Fr4TaOs2Br10F5 (Pnna, orthorhombic) by ML-r2SCAN+rVV10 → electron effective mass 28 m_0
Gd2Y2Cr4GeO20 (Pmmm, orthorhombic) by ML-HSE06 → predicted band gap 3.28 eV
Be12SiGeO16 (R32, rhombohedral) by ML-DD-r2SCANH with spin-orbit coupling → predicted band gap 8.90 eV
melt-quenched amorphous Si0.69La0.31O1.001N0.563 by an ML model of a learned potential → mass density 4.06 g/cm³
Al21Ge3Pt8Au16 (P63/mmc, hexagonal), (10-12) facet by ML-PBEsol → surface energy per unit area 1.24 J/m2
Sc3SnC2 (scandium tin carbide) (P63/mmc, hexagonal) by ML-r2SCAN → bulk modulus B_0 106 GPa
melt-quenched amorphous Ti0.65Si0.35O1.455N0.364 by ML-r2SCAN (remark: a learned potential made the glass) → predicted electronic gap counting tail states 2.13 eV
Sr4Ga4Cu3Pt12Rh21 (P21/m, monoclinic), (1 2 1) facet by ML-r2SCAN → surface energy per unit area 1.68 J/m2